Surrogate-model predictions

- cubic BAs in F-43m, F on As's site next to P on B's site: ML-predicted HSE pair binding energy (positive means attraction) for F_As[-] + P_B[0] → (F_As–P_B)[-] 2.91 eV
- wurtzite OZn in P6₃mc, No. 186, Mg–Te complex (Mg_Zn–Te_O): ML-estimated HSE pair binding energy (positive means attraction) for Mg_Zn[0] + Te_O[0] → (Mg_Zn–Te_O)[0] -0.11 eV
- wurtzite BeO in P6₃mc, No. 186, B–Zn complex (B_Be–Zn_Be): ML-predicted HSE pair binding energy (positive means attraction) for B_Be[-] + Zn_Be[0] → (B_Be–Zn_Be)[-] 0.75 eV
- 4H-CSi, Ge–H complex (Ge_Si–Hᵢ): ML-predicted HSE pair binding energy (positive means attraction) for n-type limit, E_F = E_c -0.02 eV
- zinc-blende GaAs in F-43m, Te on As's site next to interstitial C: ML-HSE pair binding energy (positive means attraction) for Te_As[+] + Cᵢ[-] → (Te_As–Cᵢ)[0] 0.58 eV
- sinoite (N₂OSi₂), B–Ta complex (B_Si–Ta_Si): ML-estimated HSE pair binding energy (positive means attraction) for B_Si[-] + Ta_Si[-] → (B_Si–Ta_Si)[2-] -0.14 eV
- hexagonal La2O3 in P-3m1, C on O's site next to N on O's site: surrogate HSE pair binding energy (positive means attraction) for C_O[0] + N_O[-] → (C_O–N_O)[-] 0.95 eV
- diamond-cubic Ge in Fd-3m, Sn on Ge's site next to interstitial Mn: ML-predicted HSE pair binding energy (positive means attraction) for neutral pair from neutral constituents 0.07 eV
- wurtzite GaN in P63mc, In on Ga's site next to a vacancy of Ga: surrogate HSE pair binding energy (positive means attraction) for neutral pair from neutral constituents 0.11 eV
- wurtzite AlN in P63mc, Mn on Al's site next to Zr on Al's site: ML-estimated HSE pair binding energy (positive means attraction) for Mn_Al[-] + Zr_Al[0] → (Mn_Al–Zr_Al)[-] 0.49 eV
- HfO2 in Pca21, Na on Hf's site next to interstitial Co: ML-HSE pair binding energy (positive means attraction) for Na_Hf[0] + Coᵢ[3+] → (Na_Hf–Coᵢ)[3+] 1.02 eV
- monoclinic ZrO2 in P21/c, P on Zr's site next to Zn on Zr's site: surrogate HSE pair binding energy (positive means attraction) for P_Zr[2+] + Zn_Zr[+] → (P_Zr–Zn_Zr)[3+] 0.46 eV
- alpha-quartz SiO2 in P3221, C on Si's site next to Sc on Si's site: ML-estimated HSE pair binding energy (positive means attraction) for neutral pair from neutral constituents 1.47 eV
- cassiterite (O₂Sn), Mg–Na complex (Mg_Sn–Na_Sn): ML-predicted HSE pair binding energy (positive means attraction) for Mg_Sn[-] + Na_Sn[-] → (Mg_Sn–Na_Sn)[2-] 1.1 eV
- 2H-Se₂W, vacancy–Li complex (V_W–Liᵢ): estimated HSE pair binding energy (positive means attraction) for V_W[2-] + Liᵢ[+] → (V_W–Liᵢ)[-] 1.18 eV
- zincblende AlAs in F4̄3m, No. 216, Be–Zn complex (Be_Al–Zn_Al): estimated HSE pair binding energy (positive means attraction) for p-type limit, E_F = E_v -0.37 eV
- cubic O₃Sc₂ in Ia3̄, No. 206, Mg–Sn complex (Mg_Sc–Sn_Sc): estimated HSE pair binding energy (positive means attraction) for n-type limit, E_F = E_c -0.09 eV
- bixbyite In2O3 in Ia-3, interstitial F next to interstitial N: ML-estimated HSE pair binding energy (positive means attraction) for Fᵢ[-] + Nᵢ[+] → (Fᵢ–Nᵢ)[0] 0.84 eV
- diamond cubic Si in Fd-3m, As on Si's site next to interstitial Cu: estimated HSE pair binding energy (positive means attraction) for As_Si[+] + Cuᵢ[0] + e⁻ → (As_Si–Cuᵢ)[0] 0.43 eV
- zircon (O₄SiZr), Ga–N complex (Ga_O–N_O): ML-predicted HSE pair binding energy (positive means attraction) for Ga_O[3+] + N_O[+] → (Ga_O–N_O)[4+] 2.83 eV
- InGaZnO4 in P2/m, Sc on In's site next to Sn on Ga's site, an ordered alloy: ML-HSE pair binding energy (positive means attraction) for E_F = E_v + E_g/2 0.05 eV
- monoclinic Ga₂O₃, Cu–Zn complex (Cu_Ga–Zn_Ga): ML-HSE pair binding energy (positive means attraction) for Cu_Ga[2-] + Zn_Ga[-] → (Cu_Ga–Zn_Ga)[3-] -0.69 eV
- HfZrO4 in Pc, La on Zr's site next to interstitial O, an ordered alloy: surrogate HSE pair binding energy (positive means attraction) for La_Zr[-] + Oᵢ[2+] → (La_Zr–Oᵢ)[+] 0.95 eV
- zincblende Si₀.₅Ge₀.₅ in F4̄3m, No. 216, Ga–Co complex (Ga_Si–Coᵢ), compositionally ordered alloy: surrogate HSE pair binding energy (positive means attraction) for Ga_Si[-] + Coᵢ[+] → (Ga_Si–Coᵢ)[0] 0.41 eV